Machine-learning estimates, not calculations

When the interface between Pb (111) and N-ended TaN (0001) (tungsten carbide type) is calculated with surrogate r2SCAN+rVV10 (remark: this method has passed no lab check, and failed one on pairs that react), the ideal work of separation (W_sep) is 1.61 J/m^2.
We ran surrogate r2SCAN+rVV10 on the interface between Mg (0001) and orthorhombic perovskite-type YAlO₃ (010) (remark: this method failed a lab check: a work of adhesion's change between two substrates) and found that its ideal work of separation (W_sep) is 1.99 J/m^2.
We ran surrogate r2SCAN+rVV10 on tetragonal Ba₂ZnN₂ (001) on a tetragonal SrS₂ (001) substrate and found that its separation work is 0.69 J/m^2.
We ran surrogate r2SCAN+rVV10 on C2/c LiTa3O8(110) on Fm-3m RbBr(100) and found that its separation work is 0.27 J/m^2.
When P63/mmc Re(10-11) on I41/amd HfSiO4(110) is calculated with surrogate r2SCAN+rVV10 (remark: this method failed a lab check: work of separation), the separation work is 1.68 J/m^2.
When cubic Si (100) on a rhombohedral NaErS₂ (101̄4) substrate is calculated with surrogate r2SCAN+rVV10, the separation work is 1.17 J/m^2.
When tetragonal TaMoN (001) on a cubic ZrRh₃ (100) substrate is calculated with surrogate r2SCAN+rVV10, the separation work is 2.97 J/m^2.
When Pm-3n Mo3Ge(111) on Fm-3m Co2FeSi(111) is calculated with surrogate r2SCAN+rVV10, the separation work is 6.11 J/m^2.
When rhombohedral La₄Ti₃O₁₂ (101̄4) on a tetragonal CaHCl (001) substrate is calculated with surrogate r2SCAN+rVV10, the separation work is 0.39 J/m^2.
When L12 CuAu₃ (100) on a tetragonal HfO₂ (100) substrate is calculated with surrogate r2SCAN+rVV10 (remark: this method failed a lab check: work of separation), the separation work is 1.11 J/m^2.
When trigonal ZrTe₂ (0001) on a hexagonal ScB₂ (112̄0) substrate is calculated with surrogate r2SCAN+rVV10, the separation work is 1.09 J/m^2.
When cubic NaF (100) on an antifluorite Li₂O (111) substrate is calculated with surrogate r2SCAN+rVV10, the separation work is 0.34 J/m^2.